Output of a DFT surrogate (not simulated directly):

ML-r²SCAN run on LiAg5F6 (P3m1, trigonal) finished: predicted E_gap = 0.39 eV
ML-DD-RSH-CAM run on LaCuOS (P4/nmm, tetragonal), Er_La defect (remark: further charges may be stable; 4f levels left out) finished: (1+/0) thermodynamic transition level above the valence band edge = 0.11 eV
ML-HSE run on Sr2Y5Au3Se11 (P1) finished: predicted E_gap = 1.94 eV
ML-r2SCAN with hybrid band edges run on 4H-SiC/amorphous Nb0.9Hf0.1O2.45 interface (remark: a learned potential made the glass; this method failed a lab check) finished: electron barrier from the semiconductor into the insulator = -0.17 eV
ML-r²SCAN run on HfTa3P2N2 (P-6m2, hexagonal), (11-20) surface plane finished: surface energy per unit area = 2.20 J/m2
ML-r2SCAN+rVV10 run on La4PSe3 (R-3m, rhombohedral) finished: free-carrier plasma frequency = 4.16 eV
ML-r²SCAN run on Hg-doped Ag at 400 K finished: ΔG_seg at grain boundaries = -0.15 eV
ML-r²SCAN run on Cd11V6O26 (P-1, triclinic) finished: bulk modulus B_0 = 94 GPa
ML-r²SCAN run on La5Ge2C2 (Pbam) finished: predicted E_gap = 0.00 eV
ML-r²SCAN run on NaY(BH4)4 (C2221, orthorhombic) finished: hole effective mass m_p* = 4.1 m_e
ML-r2SCAN+rVV10 run on CaTe (Fm-3m, cubic), (331) surface plane finished: ionization energy = 4.84 eV
ML-r2SCAN+rVV10 with HSE06 band edges run on F-43m YNiSb(110) on a C2/c niobium pentoxide (100) substrate finished: hole barrier from the film into the substrate = 3.78 eV
ML-HSE run on Lu(BH4)3 (Fm-3c, cubic) finished: predicted E_gap = 6.08 eV
ML-r2SCAN+rVV10 run on C13H10NO2P (C2, monoclinic) finished: hole effective mass m_p* = 8.5 m_e
ML-HSE run on amorphous Ge36Te4Se28S32 (at.%) (remark: a learned potential made the glass) finished: predicted band gap excluding tail states = 2.28 eV
ML-r²SCAN run on SrCa2V2O8 (P1) finished: m_e* = 6.7 m_e